Output of a DFT surrogate for known or invented materials (not calculations):

With ML-r2SCAN with HSE06 band edges, we obtain for Mg on Y's site in SrY2O4 (Fd-3m) (in the growth that favours it most) (remark: further charges may be stable) a midgap formation energy of 0.8 eV.
Calculations on H in an interstitial position (H(i)) in orthorhombic dicalcium plumbide (Pnma) (under the most favorable growth conditions for the defect) with ML-r2SCAN with HSE06 band edges (remark: further charges may be stable) yield a midgap formation energy of 0.4 eV.
Calculations on a Be-on-Si substitution (Be(Si)) in monoclinic Mg2Si2AsP3 (C2) (under the most favorable growth conditions for the defect) with ML-r2SCAN with HSE06 band edges (remark: further charges may be stable) yield a midgap formation energy of 1.9 eV.
Calculations on Ir vacancy in TiIr3O6 (R-3) (in the growth that favours it most) with ML-r2SCAN with HSE06 band edges (remark: further charges may be stable) yield a midgap formation energy of 0.3 eV.
Calculations on a Sn-on-Sb substitution (Sn(Sb)) in tetragonal Al2BiSb (I-42d) (under the most favorable growth conditions for the defect) with ML-r2SCAN+rVV10 with HSE06 band edges (remark: further charges may be stable) yield a midgap formation energy of 0.2 eV.
Calculations on Se vacancy in MgCd4Se5 (R3m) (in the growth that favours it most) with ML-r2SCAN+rVV10 with HSE06 band edges (remark: further charges may be stable) yield a midgap formation energy of 1.2 eV.
Calculations on a La-on-Ba substitution (La(Ba)) in monoclinic barium gallate (P21/c) (under the most favorable growth conditions for the defect) with ML-r2SCAN with HSE06 band edges (remark: further charges may be stable) yield a midgap formation energy of -0.9 eV.
Calculations on F on O's site in Gd2O3 (Ia-3) (in the growth that favours it most) with ML-r2SCAN with HSE06 band edges (remark: further charges may be stable) yield a midgap formation energy of -1.5 eV.
With an ML model of the study of a defect (r2SCAN, against HSE06's band edges), we obtain for H in an interstitial position (H(i)) in rhombohedral magnesium titanate (R3c) (remark: further charges may be stable) a ΔH_f of the defect at E_F = E_VBM + E_g/2 in its most favorable growth limit of 0.3 eV.
Calculations on a F-on-O substitution (F(O)) in monoclinic barium orthotitanate (under the most favorable growth conditions for the defect) with ML-r2SCAN with HSE06 band edges (remark: further charges may be stable) yield a midgap formation energy of -0.5 eV.
Calculations on a Be-on-Al substitution (Be(Al)) in orthorhombic Sr2Al2O5 (Ima2) with an ML model of the study of a defect (r2SCAN, against HSE06's band edges) (remark: further charges may be stable) yield a ΔH_f of the defect at E_F = E_VBM + E_g/2 in its most favorable growth limit of -0.3 eV.
Calculations on interstitial Cu in Ti2Cr2AgS6 (P21/c) with an ML model of the study of a defect (r2SCAN+rVV10, against HSE06's band edges) (remark: further charges may be stable) yield a ΔH_f of the defect at E_F = E_VBM + E_g/2 in its most favorable growth limit of 0.8 eV.
With ML-r2SCAN with HSE06 band edges, we obtain for a native Cl interstitial (Cl(i)) in orthorhombic Sb(TeO3)Cl (Pnma) (under the most favorable growth conditions for the defect) (remark: further charges may be stable) a midgap formation energy of 1.3 eV.
Calculations on a Mg-on-Mo substitution (Mg(Mo)) in monoclinic Dy2Mo4O15 (P21/c) (under the most favorable growth conditions for the defect) with ML-r2SCAN with HSE06 band edges (remark: further charges may be stable) yield a midgap formation energy of 5.5 eV.
With ML-r2SCAN with HSE06 band edges, we obtain for a S vacancy (V(S)) in orthorhombic CuPdSO4 (Pca21) (under the most favorable growth conditions for the defect) (remark: further charges may be stable) a midgap formation energy of 3.5 eV.
Calculations on Zr on Ge's site in Sr2GeO4 (P21/c) (in the growth that favours it most) with ML-r2SCAN with HSE06 band edges (remark: further charges may be stable) yield a midgap formation energy of 0.9 eV.